| Formula | Space group | System | Theory | Energy to exchange two nearby atoms [eV] |
|---|---|---|---|---|
| Ta<sub>3</sub>Au<sub>2</sub> | I4/mmm, No. 139 | Au_Ta + Ta_Au antisite pair, charge: 0 | ML-r²SCAN | 1.66 |
| CaPd2As2 | I4/mmm | As and Pd on each other's sites, charge: 0 | ML-r²SCAN | 1.51 |
| Sr<sub>2</sub>Pd<sub>4</sub>CuSb<sub>3</sub> | P-4m2, No. 115 | Cu_Pd + Pd_Cu antisite pair, charge: 0 | ML-r²SCAN | 0.20 |
| MgTa<sub>2</sub>O<sub>6</sub> | Pbcn, No. 60 | Ta_Mg + Mg_Ta antisite pair, charge: 0 | ML-r2SCAN+U | 1.61 |
| Fe<sub>9</sub>CuP<sub>2</sub> | R3, No. 146 | Cu_Fe + Fe_Cu antisite pair, charge: 0 | ML-r²SCAN | -0.22 |
| Ni<sub>2</sub>SbTe<sub>2</sub> | P6<sub>3</sub>/mmc, No. 194 | Sb_Te + Te_Sb antisite pair, charge: 0 | ML-r2SCAN+rVV10 | 0.79 |
| Sr3Zr2O7 | Ccce | Zr and O on each other's sites, charge: 0 | ML-r2SCAN+U | 8.70 |
| ordered Ca<sub>0.75</sub>Ba<sub>3.25</sub>Mg | Pm-3n, No. 223 | Ba_Ca + Ca_Ba antisite pair, charge: 0 | ML-r²SCAN | -0.02 |
| La<sub>4</sub>CuGa<sub>12</sub> | Im-3m, No. 229 | Ga_La + La_Ga antisite pair, charge: 0 | ML-r²SCAN | 2.59 |
| Ni<sub>3</sub>RhGe<sub>6</sub> | R-3m, No. 166 | Rh_Ge + Ge_Rh antisite pair, charge: 0 | ML-r²SCAN | 1.53 |
| fluorite-type NiSi<sub>2</sub> | - | Ni_Si + Si_Ni antisite pair, charge: 0 | ML-r²SCAN | 1.99 |
| Ce<sub>3</sub>O<sub>3</sub>N<sub>2</sub> | Cmcm, No. 63 | N_O + O_N antisite pair, charge: 0 | ML-r²SCAN | 0.25 |
| orthorhombic TlFeO4C | #62 | paired Tl-on-Fe and Fe-on-Tl antisites, charge: 0 | ML-r2SCAN+U | 2.14 |
| Pt<sub>3</sub>Rh | Pm-3m, No. 221 | Rh_Pt + Pt_Rh antisite pair, charge: 0 | ML-r²SCAN | 0.17 |
| LaAuGe<sub>3</sub> | I4mm, No. 107 | Ge_Au + Au_Ge antisite pair, charge: 0 | ML-r²SCAN | 0.44 |
| ScInTa | Pnma, No. 62 | Ta_In + In_Ta antisite pair, charge: 0 | ML-r²SCAN | 1.18 |